Surrogate-model predictions

With estimated HSE06 hybrid DFT, we obtain for the O vacancy adjacent to K replacing In in bixbyite In2O3 [#206] a complex binding energy for neutral defects (positive = bound) of 5.45 eV.
With ML-estimated HSE06 hybrid DFT, we obtain for an O interstitial adjacent to Sc replacing Zr in monoclinic ZrO2 a complex binding energy for (Sc(Zr)-O(i))^+1 formed from Sc(Zr)^-1 + O(i)^+2 (positive = bound) of 0.83 eV.
With ML-HSE06 hybrid DFT, we obtain for the Cu interstitial adjacent to As replacing O in ferroelectric orthorhombic HfO2 a complex binding energy for (As(O)-Cu(i))^+1 formed from As(O)^0 + Cu(i)^+1 (positive = bound) of 0.87 eV.
With estimated HSE06 hybrid DFT, we obtain for N replacing O adjacent to Fe replacing Zr in ordered Hf0.5Zr0.5O2 [#7] (an ordered alloy) a complex binding energy for (Fe(Zr)-N(O))^+1 formed from Fe(Zr)^-1 + N(O)^+2 (positive = bound) of 1.27 eV.
Calculations on interstitial F next to interstitial Fe in diamond cubic Si [Fd-3m] with ML-estimated HSE06 hybrid DFT yield a complex binding energy for n-type limit, EF = Ec (positive = bound) of 0.59 eV.
With surrogate HSE06 hybrid DFT, we obtain for the Cl interstitial adjacent to Fe replacing C in 4H-SiC [#186] a complex binding energy for (Fe(C)-Cl(i))^+3 formed from Fe(C)^+2 + Cl(i)^+1 (positive = bound) of -0.14 eV.
Calculations on Zr replacing Zn adjacent to Al replacing Ga in ZnGaInO4 [#10] (an ordered alloy) with ML-predicted HSE06 hybrid DFT yield a complex binding energy for (Al(Ga)-Zr(Zn))^+2 formed from Al(Ga)^0 + Zr(Zn)^+2 (positive = bound) of 0.07 eV.
Calculations on the Fe interstitial adjacent to the Co interstitial in zinc blende GaAs with ML-HSE06 hybrid DFT yield a complex binding energy for (Co(i)-Fe(i))^+2 formed from Co(i)^+1 + Fe(i)^+1 (positive = bound) of -0.16 eV.
With ML-estimated HSE06 hybrid DFT, we obtain for Ti replacing Ca adjacent to C replacing F in CaF2 [#225] a complex binding energy for EF = Ev + Eg/2 (positive = bound) of 2.69 eV.
Calculations on Ti on Zn's site next to interstitial Fe in wurtzite ZnO [P63mc] with ML-predicted HSE06 hybrid DFT yield a complex binding energy for (Ti(Zn)-Fe(i))^+2 formed from Ti(Zn)^+1 + Fe(i)^+1 (positive = bound) of -0.1 eV.
Calculations on Ta on La's site next to interstitial Cu in hexagonal La2O3 [P-3m1] with surrogate HSE06 hybrid DFT yield a complex binding energy for EF = Ev + Eg/2 (positive = bound) of 0.39 eV.
With ML-estimated HSE06 hybrid DFT, we obtain for Ti on Al's site next to interstitial Ni in α-Al2O3 [R-3c] a complex binding energy for (Ti(Al)-Ni(i))^+1 formed from Ti(Al)^0 + Ni(i)^+1 (positive = bound) of 0.55 eV.
With ML-estimated HSE06 hybrid DFT, we obtain for Bi on Ge's site next to interstitial Ni in diamond-cubic Ge [Fd-3m] a complex binding energy for p-type limit, EF = Ev (positive = bound) of -0.1 eV.
Calculations on Sn replacing Ga adjacent to N replacing O in beta-Ga2O3 [#12] with estimated HSE06 hybrid DFT yield a complex binding energy for (N(O)-Sn(Ga))^+1 formed from N(O)^0 + Sn(Ga)^+1 (positive = bound) of -0.01 eV.
With ML-estimated HSE06 hybrid DFT, we obtain for Ga replacing Se adjacent to As replacing W in 2H-WSe2 a complex binding energy for (As(W)-Ga(Se))^-2 formed from As(W)^-1 + Ga(Se)^-1 (positive = bound) of -0.19 eV.
Calculations on Zr on Al's site next to interstitial Co in wurtzite AlN [P63mc] with estimated HSE06 hybrid DFT yield a complex binding energy for (Zr(Al)-Co(i))^+2 formed from Zr(Al)^+1 + Co(i)^+1 (positive = bound) of -0.36 eV.
Calculations on Hf replacing Si adjacent to B replacing Si in α-quartz SiO2 [#154] with ML-HSE06 hybrid DFT yield a complex binding energy for (B(Si)-Hf(Si))^0 formed from B(Si)^0 + Hf(Si)^0 (positive = bound) of 0.52 eV.
With ML-predicted HSE06 hybrid DFT, we obtain for As on Ti's site next to Mo on Ti's site in anatase TiO2 [I41/amd] a complex binding energy for (As(Ti)-Mo(Ti))^+3 formed from As(Ti)^+1 + Mo(Ti)^+2 (positive = bound) of 0.04 eV.
With ML-estimated HSE06 hybrid DFT, we obtain for In replacing Si adjacent to Al replacing Si in β-Si3N4 [#176] a complex binding energy for EF = Ev + Eg/2 (positive = bound) of -0.74 eV.
With ML-predicted HSE06 hybrid DFT, we obtain for Be on Si's site next to interstitial C in Si2N2O [Cmc21] a complex binding energy for (Be(Si)-C(i))^+1 formed from Be(Si)^-1 + C(i)^+2 (positive = bound) of 4.06 eV.
Calculations on Zn on Y's site next to interstitial O in cubic Y2O3 [Ia-3] with ML-predicted HSE06 hybrid DFT yield a complex binding energy for (Zn(Y)-O(i))^-1 formed from Zn(Y)^-1 + O(i)^0 (positive = bound) of 0.52 eV.
With surrogate HSE06 hybrid DFT, we obtain for C on S's site next to Mo on W's site in 2H-WS2 [P63/mmc] a complex binding energy for n-type limit, EF = Ec (positive = bound) of -0.16 eV.
Calculations on a N interstitial adjacent to the Be interstitial in wurtzite GaN [#186] with ML-HSE06 hybrid DFT yield a complex binding energy for (Be(i)-N(i))^+3 formed from Be(i)^+2 + N(i)^+1 (positive = bound) of -0.85 eV.
With ML-estimated HSE06 hybrid DFT, we obtain for Y replacing Zn adjacent to As replacing Zn in zinc blende ZnS [#216] a complex binding energy for (As(Zn)-Y(Zn))^0 formed from As(Zn)^-1 + Y(Zn)^+1 (positive = bound) of 0.82 eV.
With surrogate HSE06 hybrid DFT, we obtain for Na replacing Ge adjacent to B replacing Ge in rutile GeO2 a complex binding energy for neutral defects (positive = bound) of 1.75 eV.
With ML-estimated HSE06 hybrid DFT, we obtain for Te replacing O adjacent to F replacing O in cubic Sc2O3 a complex binding energy for (F(O)-Te(O))^+3 formed from F(O)^+1 + Te(O)^+2 (positive = bound) of -0.06 eV.
With estimated HSE06 hybrid DFT, we obtain for the O interstitial adjacent to P replacing S in molybdenite (MoS2) [#194] a complex binding energy for (P(S)-O(i))^0 formed from P(S)^-1 + O(i)^0 + h⁺ (positive = bound) of 0.44 eV.
With ML-predicted HSE06 hybrid DFT, we obtain for La on B's site next to S on N's site in BN [F-43m] a complex binding energy for (La(B)-S(N))^-1 formed from La(B)^0 + S(N)^+1 + 2 e⁻ (positive = bound) of 0.2 eV.
With ML-predicted HSE06 hybrid DFT, we obtain for Sr replacing In adjacent to Mg replacing In in cubic InP [#216] a complex binding energy for p-type limit, EF = Ev (positive = bound) of 0.44 eV.
Calculations on the Co interstitial adjacent to Nb replacing Sn in cassiterite (SnO2) with surrogate HSE06 hybrid DFT yield a complex binding energy for (Nb(Sn)-Co(i))^+2 formed from Nb(Sn)^+1 + Co(i)^+1 (positive = bound) of -0.27 eV.